Estimates, from a fitted model

# ML-estimated band gap [eV]; ML-estimated dielectric constant; ML-estimated Debye temperature [K]; ML-estimated shear modulus [GPa]
Sb13S17Br3 (space group P63, hexagonal), 1.66 73 195 15
CaB66 (calcium boride), 1.34 11 1321 180
Zn3MnGe3O11, 3.07 10 439 44
CuC0.98S0.99N0.99I0.02, 3.84 5.2 259 15
Mg0.1Ni0.9O (magnesium nickel oxide), 3.86 11 617 90
NaCl6 (sodium chloride), 3.08 4.6 162 4.1
CuInSe1.01S0.99, 1.23 12 242 24
Eu2HoPO6, 2.46 13 381 56